crystal  method  remark  static dielectric constant
amorphous Si58Ni33H9 at 2.221 g/cm³  ML-DFT-r2SCAN  a learned potential made the glass  16.0
amorphous Zr80H14O6 at 2.196 g/cm³  ML-DFT-r2SCAN  a learned potential made the glass  16.8
non-crystalline SiAlON (35.4 at.% Si, 6.7 at.% Al, 11.6 at.% O and 46.3 at.% N)  ML-DFT-r2SCAN  a learned potential made the glass  8.2
amorphous Hf95Zn5 oxide  ML-DFT-r2SCAN  a learned potential made the glass  19.2
non-crystalline tantalum silicon boron oxide (Si/(Ta+Si+B) = 0.34, B/(Ta+Si+B) = 0.18)  ML-DFT-r2SCAN  a learned potential made the glass  9.0
amorphous In48Sn45Mg7 oxide  ML-DFT-r2SCAN  a learned potential made the glass  15.3
non-crystalline SiAlBaON (21 at.% Si, 13.9 at.% Al, 2.6 at.% Ba, 56.2 at.% O and 6.2 at.% N)  ML-DFT-r2SCAN  a learned potential made the glass  6.49
non-crystalline silicon titanium aluminum zinc oxide (Ti/(Si+Ti+Al+Zn) = 0.22, Al/(Si+Ti+Al+Zn) = 0.16, Zn/(Si+Ti+Al+Zn) = 0.16)  ML-DFT-r2SCAN  a learned potential made the glass  8.0
non-crystalline hafnium scandium aluminum oxide (Sc/(Hf+Sc+Al) = 0.28, Al/(Hf+Sc+Al) = 0.17)  ML-DFT-r2SCAN  a learned potential made the glass  17.9
non-crystalline zirconium tantalum lutetium oxide (Ta/(Zr+Ta+Lu) = 0.38, Lu/(Zr+Ta+Lu) = 0.03)  ML-DFT-r2SCAN  a learned potential made the glass  21.7
non-crystalline aluminum silicon boron zirconium oxide (Si/(Al+Si+B+Zr) = 0.29, B/(Al+Si+B+Zr) = 0.15, Zr/(Al+Si+B+Zr) = 0.13)  ML-DFT-r2SCAN  a learned potential made the glass  7.19
non-crystalline Se-Ge-In (26 at.% Ge and 5 at.% In, balance Se)  ML-DFT-r2SCAN  a learned potential made the glass  8.9